crystal	symmetry	case	method	remark	ionization potential [eV]
CsF4Lu (001)	Pmma, orthorhombic	-	ML-DFT-r2SCAN	-	6.05
Nb5GeKrO3F23	P21/c	(10-4) surface	ML-DFT-r2SCAN	-	8.95
HgCd2Se2I2	P-4m2	(001) surface	ML-r2SCAN+rVV10	-	6.29
CdCH4Br	Pbca	(100) surface	ML-DFT-r2SCAN	-	6.75
CuO4Tb2 (100)	Cmce, orthorhombic	-	ML-r2SCAN+U+rVV10	4f levels left out	6.37
Cu2MgS4Zr (101)	I-4, tetragonal	-	ML-DFT-r2SCAN	-	5.42
Fr2RbInCl3F3	P21/m	(10-4) surface	ML-DFT-r2SCAN	-	6.29
Ga2MgO6Te (100)	P2_1/m, monoclinic	-	ML-r2SCAN+U	-	6.26
Sr2TiO4	I4/mmm	(219) surface	ML-DFT-r2SCAN	-	5.01
HgMg7S10Ti (001)	P-1, triclinic	-	ML-DFT-r2SCAN	-	5.96
Bi2MgO6 (0001)	P-31m, trigonal	-	ML-r2SCAN+rVV10	-	8.36
ZnF2	R-3m	(0001) surface	ML-r2SCAN+rVV10	-	9.30